Every entry in this file is a machine-learned estimate of what the listed functional would return, not a calculated or measured result. Some random noise has been added.

For the defect-defect binding energy of an extra Ru atom on the monolayer in the first coordination shell of an extra Cl atom on the monolayer in MoS2 monolayer (remark: all defects neutral), ML-estimated HSE06 hybrid DFT yields 3.7 eV.
The binding energy obtained with ML-estimated HSE06 hybrid DFT for the Ta adatom and the V_Mo defect on neighbouring sites in MoSe2 monolayer (remark: all defects neutral) is 6.6 eV.
The ML-estimated HSE06 hybrid DFT value of the binding energy (positive if they attract) (between neutral defects) for a complex of Sc at the Zr position and a Ni interstitial defect (Sc_Zr–Ni_i) in monoclinic zirconia is 4.69 eV.
Note on an iron atom occupying an aluminum lattice site neighboring an antimony atom occupying an aluminum lattice site in wurtzite AlN: binding energy (positive if bound) for neutral pair from neutral constituents with ML-estimated HSE06 hybrid DFT is 1.0 eV.
